compound; symmetry; method; result
triclinic B24O48Sc7W; P1, triclinic; ML-DFT-r2SCAN; electronic permittivity 2.77
Li2HfZrF10; P63mc; ML-DFT-HSE06; electronic permittivity 2.20
monoclinic Fe2H3O9Ta3; C2/m, monoclinic; ML-DFT-HSE06; electronic permittivity 4.38
triclinic C8H15N3O2S; P-1, triclinic; ML-r²SCAN+rVV10 and HSE06; electronic permittivity 2.75
monoclinic FO3TbTi; C2/m, monoclinic; ML-DFT-HSE06; electronic permittivity 3.69
Al2ZrO5; P-1; ML-DFT-HSE06; electronic permittivity 3.58
Tl2Ga4Te3S2; P-1; ML-r²SCAN and r²SCAN+rVV10; electronic permittivity 8.7
tetragonal Ag2BaF4; I41/a, tetragonal; ML-DFT-r2SCAN; electronic permittivity 2.90
orthorhombic Ag2GeRaS4; I222, orthorhombic; ML-DFT-r2SCAN; electronic permittivity by r2SCAN 5.73
triclinic CsS10Sn4Y; P-1, triclinic; ML-HSE06, on the structure from r²SCAN+rVV10; electronic permittivity in HSE06 5.41
rhombohedral BeGeP2; R-3, rhombohedral; ML-DFT-r2SCAN; electronic permittivity 9.9
RbAlB5H28N5; C2/c; ML-r²SCAN and r²SCAN+rVV10; electronic permittivity 2.29
monoclinic KS6Tl3U2; C2/m, monoclinic; ML-HSE06, on the structure from r²SCANh; electronic permittivity in HSE06 6.32
monoclinic F6MnSn2; C2/c, monoclinic; ML-DFT-HSE06; electronic permittivity 2.89
monoclinic B2Ba13S3Se15Sr3; C2, monoclinic; ML-DFT-HSE06; electronic permittivity 4.64
cubic BiNiSc; F-43m, cubic; ML-DFT-HSE06; electronic permittivity 18.5